ML estimates for materials that may not exist (not calculations):

Compound & Symmetry & Functional & Remark & Result \\
\hline
MnGe2O4(TaO4) & P1 & ML-HSE06 hybrid DFT & - & estimated energy band gap 3.1 eV \\
La3PtIn3Sn2 & P-62m & ML-r2SCAN meta-GGA & - & ΔEf -0.9 eV per atom \\
CuLaSeO & P23 & ML-r2SCAN meta-GGA & without LO-TO splitting & highest Γ-point phonon frequency 445 cm^-1 \\
LiIn2Ge2N5 & Pna2_1 & ML-r2SCAN meta-GGA & - & ΔEf -0.3 eV per atom \\
amorphous Hf36Fe59Nb5 & - & ML-r2SCAN meta-GGA & a learned potential made the glass & per-atom formation energy 0.0 eV per atom \\
Sm2Zn2SbAsO2(001) & I4/mmm & an ML model of the study of adsorption in HSE06+D4 (starting from r2SCAN's structures) & - & energy of adsorption of CO from the D4-corrected HSE06 hybrid functional -0.8 eV \\
MoCo7 & P-6m2 & ML-r2SCAN meta-GGA & - & average linear thermal expansion coefficient at 300 K 12 ppm/°C \\
trigonal MgBr2(0001)/trigonal Ge2Sb2Te5(0001) stack & - & ML-r2SCAN+rVV10 with HSE06 band edges & - & valence band offset ΔEv (positive if lower in Ge2Sb2Te5) -3.3 eV \\
Sc6InCo9Ge8 & P-62m & ML-r2SCAN meta-GGA & - & G 75 GPa \\
CdSiN2 & I4/m & ML-HSE06 hybrid DFT & - & ε(0) 11 \\
LaxBi1−xLuO3 (x = 0.5)/SrHfxTi1−xO3 (x = 0.25) interface (substrate: LaInO3(001)) & - & an ML model of a dielectric-dependent hybrid + SOC & this method failed a lab check & valence band offset ΔEv (positive if lower in SrHf0.25Ti0.75O3) 0.6 eV \\
Ni6Sc5B2 & P-62m & ML-r2SCAN meta-GGA & - & bulk modulus B 133 GPa \\
Mo5Co4Si & Cmmm & ML-r2SCAN meta-GGA & - & bulk modulus B 250 GPa \\
Zr3CoZn & Pnn2 & ML-r2SCAN meta-GGA & - & estimated energy band gap 0.0 eV \\
Ba3ScRuAsO4 & P4/nmm & ML-r2SCAN meta-GGA & - & bulk modulus B 92 GPa \\
amorphous Te87Co13 oxynitride with 25% N & - & ML-r2SCAN with HSE06's shift & a learned potential made the glass; this method failed a lab check & estimated Tauc gap 2.9 eV \\